Rough figures, taken from calculations and perturbed at random

Crystal, Space group, System, Functional, Remark, Result
ferroelectric orthorhombic HfO2, -, Ti_Hf substitution beside fluorine on the oxygen site, approximate HSE06, -, binding energy evaluated at the conduction band's bottom -0.51 eV
α-Al2O3, -, Ge_Al substitution next to a Ge_Al substitution, approximate HSE06, -, +2/0 thermodynamic level (from VBM) 4.94 eV
quartz (SiO2), P3221, O monovacancy immediately neighbouring Al on the Si sublattice, approximate HSE06, -, binding energy (positive if they attract) (Al_Si(-1) + v_O(+2) → Al_Si–v_O(+1)) 3.18 eV
rutile (TiO2), -, V_O-V_O complex, approximate HSE06, sensitive to the host's soft mode; v_O–v_O(+4) may not be converged, fixed-charge binding energy for v_O(+2) + v_O(+2) → v_O–v_O(+4) 0.17 eV
4H-SiC, -, H_i interstitial next to an O interstitial, approximate HSE06, -, binding energy (positive if they attract) (between neutral defects) 0.96 eV
monoclinic ZrO2, -, interstitial F next to interstitial H, approximate HSE06, F_i–H_i can rearrange into a lower defect, thermodynamic 0/-2 level above the valence band 3.99 eV
HfSiO4, I41/amd, first-neighbour pair formed by the Hf monovacancy and a vacancy on the O sublattice, approximate HSE06, the host may rearrange around v_Hf–v_O(+2), binding energy (positive if they attract) (v_Hf(0) + v_O(+2) → v_Hf–v_O(+2)) 2.21 eV
wurtzite AlN, -, Be_Al-Mg_Al pair, approximate HSE06, -, binding energy (positive if they attract) (between neutral defects) 0.02 eV